# Values estimated by a neural network for materials that may not exist (not calculations)

ML-DFT (r2SCAN) predicts that HfNb2C2N (C2/m) has a shear elastic modulus of 195 GPa.
ML-DFT (PBEsol) gives Nb10Si6N (P1) a shear elastic modulus of 118 GPa.
ML-r2SCAN+rVV10 predicts that germane (P21/c) has a shear elastic modulus of 4.30 GPa.
ML-DFT (r2SCAN) predicts that RbHf4N5 (P-6m2) has a shear elastic modulus of 104 GPa.
ML-r2SCAN+rVV10 gives Sc3InSe4 (Pm) a shear elastic modulus of 29.3 GPa.
ML-DFT (r2SCAN) gives Rb2KZn2F7 (I4/mmm) a shear elastic modulus of 25.8 GPa.
ML-DFT (r2SCAN) gives SrIn6Sn (Cmmm) a shear elastic modulus of 9.1 GPa.
ML-DFT (r2SCAN) predicts that PPd19C3 (C2/m) has a shear elastic modulus of 42.4 GPa.
ML-DFT (r2SCAN) predicts that Be4HfN4 (P2/c) has a shear elastic modulus of 131 GPa.
ML-DFT (r2SCAN) gives Cs2Ba4CuMg4Si29 (I-4) a shear elastic modulus of 45.3 GPa.
ML-r2SCAN+rVV10 gives Ba4Cd4PoTe7 (F-43m) a shear elastic modulus of 13.2 GPa.
ML-DFT (r2SCAN) predicts that Mn6Ni16As7 (I4/mmm) has a shear elastic modulus of 64 GPa.
ML-DFT (r2SCAN) gives Rb2Zr3GeO12 (P4/mbm) a shear elastic modulus of 58 GPa.
ML-DFT (r2SCAN) predicts that Ho2AlSb3 (P-4m2) has a shear elastic modulus of 38.9 GPa.
ML-DFT (r2SCAN) gives Y8Nb3Sb3O2 (Pm) a shear elastic modulus of 47.3 GPa.
ML-DFT (r2SCAN) predicts that HfGe5O12 (P-31m) has a shear elastic modulus of 141 GPa.
ML-DFT (r2SCAN) gives La2Fe14Ga3C2 (C2/m) a shear elastic modulus of 61 GPa.
ML-DFT (r2SCAN) gives Mo3Sn2B4 (P-4n2) a shear elastic modulus of 90 GPa.
ML-r2SCAN+D4 gives MnGaCrF7 (Cc) a shear elastic modulus of 25.0 GPa.
ML-DFT (r2SCAN) predicts that W2OsC (Pbcn) has a shear elastic modulus of 179 GPa.
ML-DFT (r2SCAN) gives SrCaSi (Pca21) a shear elastic modulus of 22.0 GPa.
ML-DFT (r2SCAN) predicts that Mg6Cu16Si7 (Fm-3m) has a shear elastic modulus of 64 GPa.
ML-DFT (r2SCAN) gives Cs4SnGe8 (Cm) a shear elastic modulus of 6.4 GPa.
ML-r2SCAN+U gives InAl2TiO6 (Pmm2) a shear elastic modulus of 78 GPa.
ML-DFT (PBEsol) predicts that Hf21Ti3Po16 (R3) has a shear elastic modulus of 33.1 GPa.
ML-DFT (r2SCAN) predicts that Rh4Mg (I4/mmm) has a shear elastic modulus of 113 GPa.
ML-DFT (r2SCAN) gives La2Ni4IrGe3 (P321) a shear elastic modulus of 38.0 GPa.
ML-DFT (r2SCAN) predicts that Ca2AuZn2As3 (P63/mmc) has a shear elastic modulus of 36.0 GPa.
ML-DFT (r2SCAN) predicts that Ca2ZnGe3 (P6/mmm) has a shear elastic modulus of 37.9 GPa.
ML-r2SCAN+U predicts that MnSc2VO6 (P1) has a shear elastic modulus of 71 GPa.
ML-DFT (r2SCAN) gives Ca6Zr4TaGa10 (Pmmm) a shear elastic modulus of 39.8 GPa.
ML-r2SCAN+U predicts that Nd15Au16ScO48 (R3) has a shear elastic modulus of 47.7 GPa.